Predictions of a model fitted to DFT for real and hypothetical materials (not simulated directly).

monoclinic Bi$_2$Ti$_2$O$_5$(TiO$_3$)$_2$ (space group P2$_1$/c, monoclinic), substitutional Cr on the Ti site | ML-hybrid DFT (HSE06) (remark: further charges may be stable) | (0/1-) level relative to the valence band maximum: 1.44 eV
tetragonal SrMg$_3$TiN$_4$ (space group I4$_1$/a, tetragonal), substitutional Nb on the Ti site | ML-hybrid DFT (HSE06) (remark: further charges may be stable) | (0/1-) level relative to the valence band maximum: 3.41 eV
Ga3AlP4 (space group P-43m), Be on Al's site | ML-r2SCAN with HSE06 band edges (remark: further charges may be stable) | (0/1-) level relative to the valence band maximum: 0.05 eV
NaB13C2 (space group Imma), C vacancy | ML-hybrid DFT (HSE06) (remark: further charges may be stable) | (0/1-) level relative to the valence band maximum: 1.37 eV
monoclinic Sr$_2$TaAs$_3$ (space group C2/c, monoclinic), vacant As site | ML-hybrid DFT (HSE06) (remark: further charges may be stable) | (0/1-) level relative to the valence band maximum: 1.25 eV
rhombohedral Ca$_2$Mn$_3$O$_8$ (space group R$\bar{3}$m, rhombohedral), substitutional Ir on the Ca site | ML-hybrid DFT (HSE06) (remark: further charges may be stable) | (0/1-) level relative to the valence band maximum: 2.74 eV
tetragonal Mg$_2$CdZnS$_4$ (space group I$\bar{4}$2m, tetragonal), substitutional Li on the Cd site | ML-r2SCAN with HSE06 band edges (remark: further charges may be stable) | (0/1-) level relative to the valence band maximum: 0.86 eV
BeAl2GeAs4 (space group I-42m), As on Ge's site | ML-hybrid DFT (HSE06) (remark: further charges may be stable) | (0/1-) level relative to the valence band maximum: 1.44 eV